Output of a DFT surrogate for materials that may not exist (not simulated directly).

zinc rhodium sulfide (ZnRh4S8) in F-43m / ML-r2SCAN+rVV10 / real part of the dielectric function at 633 nm: 10.7
La2Y3Zn2Sn4Rh3 in Pnma / ML-DFT-r2SCAN / intensity reflection coefficient at 650 nm: 49.3 %